Ba2MgSe3 in Immm by ML-r2SCAN meta-GGA -> static permittivity 17.8
BaNi gate electrode on HfO₂ by ML-r2SCAN meta-GGA (remark: a learned potential made the glass; this method failed a lab check) -> effective work function 3.30 eV